Neural-network predictions for materials that may not exist (not calculations)

ML-r²SCAN+rVV10 gives amorphous N63Al27Si6P4 oxide (remark: a learned potential made the glass) a dens. of 3.07 g cm⁻³.

ML-r²SCAN+rVV10 predicts that amorphous Hf0.51B0.49O1.75 (remark: a learned potential made the glass) has a dens. of 6.33 g cm⁻³.

ML-r²SCAN+rVV10 predicts that amorphous In0.75Hf0.25O1.63 (remark: a learned potential made the glass) has a dens. of 7.56 g cm⁻³.

ML-r²SCAN+rVV10 gives amorphous Ti92Al8 oxide (remark: a learned potential made the glass) a dens. of 3.87 g cm⁻³.

ML-r²SCAN+rVV10 predicts that 67.5ZrO2·21.9La2O3·10.6Ta2O5 glass (remark: a learned potential made the glass) has a dens. of 6.25 g cm⁻³.

ML-r²SCAN+rVV10 predicts that amorphous Sb0.33Se0.33As0.29Si0.05 (remark: a learned potential made the glass) has a dens. of 5.09 g cm⁻³.

ML-r²SCAN+rVV10 predicts that amorphous Te0.53Mg0.4Ga0.07 (remark: a learned potential made the glass) has a dens. of 4.46 g cm⁻³.

ML-r²SCAN+rVV10 gives amorphous Ba0.57Si0.38B0.05O1.41 (remark: a learned potential made the glass) a dens. of 4.53 g cm⁻³.

ML-r²SCAN+rVV10 gives amorphous Te0.42In0.31Se0.14Bi0.13 (remark: a learned potential made the glass) a dens. of 5.98 g cm⁻³.

ML-r2SCAN meta-GGA gives amorphous Fe62B30Si8 (remark: a learned potential made the glass) a dens. of 6.83 g cm⁻³.

ML-r²SCAN+rVV10 predicts that amorphous Ge0.77La0.14Si0.09O1.93 (remark: a learned potential made the glass) has a dens. of 4.22 g cm⁻³.

ML-r²SCAN+rVV10 predicts that amorphous silicon aluminum oxynitride (Si0.9Al0.1O0.975N0.65) (remark: a learned potential made the glass) has a dens. of 2.69 g cm⁻³.

ML-r²SCAN+rVV10 predicts that amorphous Zn0.68Ge0.2W0.12O1.44 (remark: a learned potential made the glass) has a dens. of 5.61 g cm⁻³.

ML-r²SCAN+rVV10 predicts that amorphous Hf0.45La0.43Y0.12O1.73 (remark: a learned potential made the glass) has a dens. of 7.46 g cm⁻³.

ML-r²SCAN+rVV10 gives amorphous Ge26La14S38Te22 (remark: a learned potential made the glass) a dens. of 4.55 g cm⁻³.

ML-r²SCAN+rVV10 predicts that amorphous Si48B20Al18Co14 oxide (remark: a learned potential made the glass) has a dens. of 2.50 g cm⁻³.

ML-r²SCAN+rVV10 predicts that amorphous Mg0.54Si0.46O1.46 (remark: a learned potential made the glass) has a dens. of 2.79 g cm⁻³.

ML-r²SCAN+rVV10 predicts that amorphous In0.66Sn0.2Si0.14O1.67 (remark: a learned potential made the glass) has a dens. of 6.23 g cm⁻³.

ML-r2SCAN meta-GGA gives Ni0.82Si0.07P0.06Mg0.05 glass (remark: a learned potential made the glass) a dens. of 8.00 g cm⁻³.

ML-r²SCAN+rVV10 predicts that amorphous boron silicon oxynitride (B0.68Si0.32O1.356N0.203) (remark: a learned potential made the glass) has a dens. of 2.05 g cm⁻³.

ML-r²SCAN+rVV10 gives amorphous Zn51Ga39W10 oxide (remark: a learned potential made the glass) a dens. of 5.65 g cm⁻³.

ML-r²SCAN+rVV10 gives amorphous Sb45Al31Si24 oxide (remark: a learned potential made the glass) a dens. of 4.22 g cm⁻³.

ML-r²SCAN+rVV10 predicts that amorphous Zn0.49Se0.3Ga0.21 (remark: a learned potential made the glass) has a dens. of 5.37 g cm⁻³.

ML-r²SCAN+rVV10 predicts that amorphous Ta0.64Ga0.19Si0.17O2.23 (remark: a learned potential made the glass) has a dens. of 6.20 g cm⁻³.